Within ML-r2SCAN, Ba6Cd (space group R-3) is found to have an estimated VBM–CBM gap of 0.00 eV.
Within ML-r2SCAN, tetragonal CaMg4In15 (space group P4/mmm, No. 123) is found to have an estimated VBM–CBM gap of 0.00 eV.
tetragonal Mn2Ni5Ga (space group I4/mmm, No. 139) was studied in ML-r2SCAN, where its estimated VBM–CBM gap equals 0.00 eV.
cubic RhPdCuAl (space group F-43m, No. 216) was studied in ML-r2SCAN, where its estimated VBM–CBM gap equals 0.00 eV.
Within ML-r2SCAN, triclinic Ba8Dy3Ga3Se3Cl12O5 (space group P-1, No. 2) (remark: 4f levels left out) is found to have an estimated VBM–CBM gap of 2.75 eV.
Within ML-r2SCAN, hexagonal V3DyNi4 (space group P63/mmc, No. 194) (remark: 4f levels left out) is found to have an estimated VBM–CBM gap of 0.00 eV.
rhombohedral Sc4PtCu2Ag (space group R-3m, No. 166) was studied in ML-r2SCAN, where its estimated VBM–CBM gap equals 0.00 eV.
monoclinic Ra4ZrV3O12 (space group C2, No. 5) was studied in ML-r²SCAN+U, where its estimated VBM–CBM gap equals 0.91 eV.
Within ML-r2SCAN, trigonal YAg8In3 (space group P3m1, No. 156) is found to have an estimated VBM–CBM gap of 0.00 eV.
orthorhombic Ba3Pd2Zn3 (space group Cmcm, No. 63) was studied in ML-r2SCAN, where its estimated VBM–CBM gap equals 0.00 eV.
Within ML-r2SCAN, cubic Mn2CuAl (space group Fm-3m, No. 225) is found to have an estimated VBM–CBM gap of 0.00 eV.
LiTlZnTe2 (space group C2/m) was studied in ML-r²SCAN+rVV10, where its estimated VBM–CBM gap equals 1.50 eV.
rhombohedral KGdPo2 (space group R-3m, No. 166) was studied in ML-r²SCAN+rVV10, where its estimated VBM–CBM gap equals 1.39 eV.
Within ML-r²SCAN+rVV10, WH12C8Te6 (space group P-1) is found to have an estimated VBM–CBM gap of 0.19 eV.
Within ML-r2SCAN, orthorhombic AcAmHf2O7 (space group Imma, No. 74) is found to have an estimated VBM–CBM gap of 0.52 eV.
trigonal Sr4Sb2O9 (space group P-3c1, No. 165) was studied in ML-r²SCAN+rVV10, where its estimated VBM–CBM gap equals 3.37 eV.